# Predictions of a model fitted to DFT (not first-principles results)

| Crystal | Space group | Functional | ω$_{LO}$,max [1/cm] |
|---|---|---|---|
| SrAu$_{2}$(SO$_{4}$)$_{4}$ | C2/m | ML-r2SCAN | 1339 |
| BaC$_{4}$ONH$_{7}$Cl | C2/m | ML-r²SCAN+rVV10 and r²SCAN | 3427 |
| SrAuSeF | P2/c | ML-r²SCAN and HSE06 | 362 |
| NaY(SeO$_{4}$)$_{2}$ | P$\bar{1}$ | ML-r2SCAN | 985 |
| La$_{2}$Y$_{3}$FeO$_{10}$ | P$\bar{1}$ | ML-r²SCAN+U and HSE06 | 675 |
| Ca$_{3}$Sc$_{3}$SbSi$_{2}$O$_{14}$ | P321 | ML-r2SCAN | 1017 |
| K$_{2}$MnF$_{6}$ | Fm$\bar{3}$m | ML-r²SCAN+U and HSE06 | 685 |
| YScTe$_{2}$Se$_{2}$ | P$\bar{1}$ | ML-r²SCAN and r²SCAN+rVV10 | 272 |
| Ba$_{3}$TiMo$_{2}$O$_{9}$ | C2 | ML-r²SCAN+U and PBEsol+U | 735 |
| Ce$_{2}$Zn$_{2}$Pd$_{3}$Ru$_{3}$F$_{30}$ | R$\bar{3}$ | ML-r²SCAN and HSE06 | 659 |
| Ca$_{3}$GeO | Pnma | ML-r²SCAN and r²SCAN+rVV10 | 428 |
| RbMnZrCl$_{7}$ | Cmcm | ML-r²SCAN+U and HSE06 | 357 |
| Mg$_{4}$As$_{6}$O$_{12}$S | I$\bar{4}$3m | ML-r2SCAN | 811 |
| apatite-type Ca$_{5}$V$_{3}$O$_{12}$Cl | - | ML-r2SCAN | 925 |
| Bi$_{2}$Sb$_{4}$O$_{13}$ | C222$_{1}$ | ML-r2SCAN | 819 |
| HfZr$_{2}$Ni$_{4}$Sb$_{4}$ | I$\bar{4}$2m | ML-r2SCAN | 257 |
| SrMgB$_{2}$SeS$_{4}$ | C2/c | ML-r2SCAN | 925 |
| La$_{3}$GaSe$_{6}$ | Cmc2$_{1}$ | ML-r²SCAN and r²SCAN+rVV10 | 260 |
| Fr$_{2}$S$_{2}$O$_{8}$ | P2$_{1}$/c | ML-r2SCAN | 1307 |
| AgPo$_{2}$PS$_{4}$ | Pmn2$_{1}$ | ML-r2SCAN | 550 |
| RbNaMoO$_{4}$ | P2$_{1}$/c | ML-r2SCAN | 930 |
| Ni$_{2}$P$_{2}$O$_{7}$ | P42$_{1}$2 | ML-r²SCAN and HSE06 | 1237 |
| CaZn2V2O8 | P-3 | ML-r2SCAN | 1002 |
| CoYO$_{3}$ | R$\bar{3}$ | ML-PBEsol+U | 671 |
| Cu$_{2}$Cd(PO$_{4}$)$_{2}$ | P1 | ML-r²SCAN and HSE06 | 1195 |
| Rb$_{2}$GeP$_{2}$ | Ibam | ML-r²SCAN+rVV10 and r²SCAN | 363 |
| RuSi$_{4}$O$_{4}$F$_{6}$ | P$\bar{1}$ | ML-r²SCAN+rVV10 and HSE06 | 1161 |
| LaSeCl | Pnma | ML-r²SCAN+rVV10 and r²SCAN | 257 |
| Rb$_{4}$ZrTi$_{2}$F$_{16}$ | P$\bar{3}$m1 | ML-r2SCAN | 687 |
| PuO$_{2}$ | Cm | ML-r2SCAN | 611 |
| MgSb$_{2}$F$_{12}$ | P$\bar{1}$ | ML-r²SCAN+rVV10 and HSE06 | 732 |
| BeGeN2 | Ibam | ML-r2SCAN | 963 |